Estimates, from a fitted model

Columns: ML-estimated ionisation energy [eV]; ML-estimated dielectric constant ε_∞; ML-estimated bulk modulus B [GPa]; ML-estimated Debye temperature [kelvins]; ML-estimated tensile modulus [GPa]
Na2LiSb, 3.30, 7.1, 24.2, 282, 41
tellurium dichloride, 6.64, 5.0, 14.9, 148, 21
N4As7, 5.77, 8.3, 39.4, 297, 79
Yb2Cs3S4, 3.79, 4.20, 30.2, 180, 41
In6C3N2, 4.65, 9.7, 103, 314, 130
Pb0.4Hg0.6S, 6.07, 8.5, 30.6, 134, 35
CuAsS2, 5.40, 10.9, 51, 303, 74
Zn0.54Sn1.46N2, 5.26, 7.5, 131, 422, 180
holmium(III) selenide, 5.93, 6.8, 60, 228, 73
CuCSeIr, 5.49, 11.0, 114, 214, 100
tungsten tetrachloride, 6.22, 4.58, 19.0, 163, 27